# Estimates from a network trained on simulations for known or invented materials (not first-principles results)

Q: What does ML-DFT-r2SCAN give for Hf37C63 glass (2.933 g/cm3) (remark: a learned potential made the glass)?
A: The DC dielectric constant is 16.5.

Q: What does ML-DFT-r2SCAN give for Si0.91Y0.09O1.039N0.61 glass (remark: a learned potential made the glass)?
A: The DC dielectric constant is 6.71.

Task: estimate the ML-DFT-r2SCAN result for amorphous Lu87H13 at 2.191 g/cm³ (remark: a learned potential made the glass).
Answer: DC dielectric constant 15.0

Q: What does ML-DFT-r2SCAN give for Si64C12H24 glass (at.%, 2.200 g/cm3) (remark: a learned potential made the glass)?
A: The DC dielectric constant is 14.4.

Q: What does ML-DFT-r2SCAN give for 33.6P2O5·22.7In2O3·26.6WO3·17.2ZrO2 glass (remark: a learned potential made the glass)?
A: The DC dielectric constant is 9.2.

Task: estimate the ML-DFT-r2SCAN result for 31.8Ga2O3·23.3Ta2O5·45PbO glass (remark: a learned potential made the glass).
Answer: DC dielectric constant 16.7

Q: What does ML-DFT-r2SCAN give for amorphous Al76P17Si7 oxide (remark: a learned potential made the glass)?
A: The DC dielectric constant is 6.87.

Q: What does ML-DFT-r2SCAN give for Al0.77Sr0.15B0.08O0.543N0.588 glass (remark: a learned potential made the glass)?
A: The DC dielectric constant is 10.0.

Task: estimate the ML-DFT-r2SCAN result for 48.5GeO2·21.2Ta2O5·30.3ZnO glass (remark: a learned potential made the glass).
Answer: DC dielectric constant 12.1

Task: estimate the ML-DFT-r2SCAN result for 91.9SiO2·8.1La2O3 glass (remark: a learned potential made the glass).
Answer: DC dielectric constant 6.10

Task: estimate the ML-DFT-r2SCAN result for Ag7Sb39Te17S37 glass (remark: a learned potential made the glass).
Answer: DC dielectric constant 29.9

Q: What does ML-DFT-r2SCAN give for Si0.67Zr0.18Lu0.11Ba0.04O0.818N0.725 glass (remark: a learned potential made the glass)?
A: The DC dielectric constant is 11.0.

Q: What does ML-DFT-r2SCAN give for Zn31As24Se45 glass (remark: a learned potential made the glass)?
A: The DC dielectric constant is 12.7.

Q: What does ML-DFT-r2SCAN give for 44.4HfO2·20.1Nb2O5·18.8La2O3·16.7TiO2 glass (remark: a learned potential made the glass)?
A: The DC dielectric constant is 22.3.

Q: What does ML-DFT-r2SCAN give for 86.9Ta2O5·13.1HfO2 glass (remark: a learned potential made the glass)?
A: The DC dielectric constant is 19.1.

Q: What does ML-DFT-r2SCAN give for 74.3SiO2·20.9ZrO2·4.7Ta2O5 glass (remark: a learned potential made the glass)?
A: The DC dielectric constant is 6.34.